Predictions of a model fitted to DFT (not first-principles results)

InRh₂Ir in Cmcm, No. 63 / ML-r2SCAN / bulk elastic modulus 227 GPa
Al₀.₆₁Si₀.₂₂Ta₀.₁₇Ox glass / ML-r2SCAN (remark: a learned potential made the glass) / ΔEf -3.03 eV per atom
Ga₀.₅₂Zn₀.₄₁Al₀.₀₇Ox glass / ML-r2SCAN+rVV10 (remark: a learned potential made the glass) / E-modulus 101 GPa
K₂MgSiO₄ in Pca2₁, No. 29, oxygen interstitial (Oᵢ) / ML-r2SCAN with HSE06 band edges (remark: further charges may be stable) / acceptor level (−/0) above Ev 3.13 eV